Crystal  Symmetry  Functional  Remark  Result
interface of InAs with In0.1875Al0.8125As0.4375Sb0.5625, coherently strained to (001)-oriented GaP0.1875Sb0.8125  -  ML-HSE06 + SOC  this method failed a lab check  electron barrier from the first layer into the second 1.3 eV
HfPa2Y  P4/nmm, #129  ML-DFT-LDA  -  shear modulus 42 GPa
Zr(0001) on top of KBr(001)  -  ML-r2SCAN+rVV10  this method failed a lab check  work of separation 0.5 J/m²
ErScI3Cl3O24  P1, #1  ML-r²SCAN  without LO-TO splitting  highest zone-center phonon frequency 1175 cm⁻¹